# Estimates from a network trained on simulations for known or invented materials

* NaRb2Sb7Se9S4 (I-42m): ML-r²SCAN+rVV10 estimated band gap 1.22 eV